Output of a DFT surrogate (not simulated directly)

* bilayer Nb2AgSe4: ML-r²SCAN+rVV10 (remark: this method failed a lab check) reversible work of separation per unit interface area 0.413 J/m^2